NbPaNa₂O₆ (P1̄, no. 2) by ML-HSE06 → estimated energy gap 4.73 eV